Estimated by a model fitted to DFT

## monoclinic zirconia, Ti diffusing interstitially, neutral
surrogate r2SCAN results
migration barrier: 2.57 eV